Formula; Symmetry; Theory; Predicted band gap [eV]
Pt40Nb15Re; #1; ML-r2SCAN; 0.0
ZrB; #63; ML-r2SCAN; 0.0
Ir2TaHfSr; #119; ML-r2SCAN; 0.0
CaFrAt2I; #221; ML-r2SCAN+rVV10; 3.6
Sn2Ca2BaO7; #36; ML-r2SCAN; 3.0
TlNbOBr4; C2; ML-r2SCAN+rVV10; 1.3
Pu3Rb5O12; #189; ML-r2SCAN+U; 0.9
SiGd2O5; #152; ML-r2SCAN; 4.5